According to ML-HSE06+SOC, the junction between InGaP (In fraction 0.8125) and ZnMgSe (Zn fraction 0.6875) grown on GaAs(001) (remark: this method failed a lab check) has a VBM of In0.8125Ga0.1875P relative to Zn0.6875Mg0.3125Se of 0.75 eV.